Machine-learning estimates for real and hypothetical materials (not simulated directly).

compound	functional	remark	predicted optical gap E_opt from Tauc extrapolation [eV]
amorphous (Al2O3)0.63(K2O)0.25(B2O3)0.06(Na2O)0.06	ML-r²SCAN with HSE06's shift	a learned potential made the glass; this method failed a lab check	5.11